Estimates for ideal, clean interfaces

Crystal	Theory	Work of separation (WoS) [J m-2]
hexagonal Co(0001) covered by TiSi₂(010) [Cmcm]	ML-estimated r2SCAN+rVV10	4.56
P63/mmc Ti2GaN(0001) on P63/mmc Be(10-10)	ML-estimated r2SCAN+rVV10	4.63